formula	theory	remark	result
Ge/Zn0.9375Mg0.0625Se on Si0.75Ge0.25(110)	ML-HSE06 + spin-orbit coupling	this method failed a lab check	valence band lineup (Ge measured from Zn0.9375Mg0.0625Se) 1.6 eV
junction between Ti and Mg0.9375Hg0.0625S (substrate: GaAs(110))	ML-HSE06 + spin-orbit coupling	this method failed a lab check	valence band lineup (Ti measured from Hg0.0625Mg0.9375S) 1.4 eV
In0.6875Al0.0625Ga0.25P/In0.4375Ga0.5625As0.125P0.875 on Al0.5Ga0.5P(001)	ML-HSE06 + spin-orbit coupling	this method failed a lab check	valence band lineup (In0.6875Al0.0625Ga0.25P measured from In0.4375Ga0.5625As0.125P0.875) -0.1 eV
junction between Ga0.375In0.625P and CdTe0.0625S0.9375 (substrate: GaAs(001))	ML-HSE06 + spin-orbit coupling	this method failed a lab check	valence band lineup (In0.625Ga0.375P measured from CdS0.9375Te0.0625) 0.5 eV
junction between Sn0.0625Ge0.9375 and Si (substrate: Si(110))	ML-HSE06 + spin-orbit coupling	this method failed a lab check	valence band lineup (Ge0.9375Sn0.0625 measured from Si) 1.2 eV
junction between InP0.625As0.375 and AlAs (substrate: GaAs(001))	ML-HSE06 + spin-orbit coupling	this method failed a lab check	valence band lineup (InAs0.375P0.625 measured from AlAs) 0.5 eV
junction between Al0.5625In0.4375As and Cd0.4375Zn0.5625S (substrate: InP(001))	ML-HSE06 + spin-orbit coupling	this method failed a lab check	valence band lineup (In0.4375Al0.5625As measured from Zn0.5625Cd0.4375S) 1.0 eV
AlAs0.25P0.75/AlAs on AlP0.6875Sb0.3125(001)	ML-HSE06 + spin-orbit coupling	this method failed a lab check	valence band lineup (AlAs0.25P0.75 measured from AlAs) -0.2 eV